A fitted model's guesses (not simulated directly)

BeZnTe2 (P-4m2), Be vacancy migration, ion charge: 2, path: the easiest / ML-HSE06 on a learned potential's paths / E_mig: 1.48 eV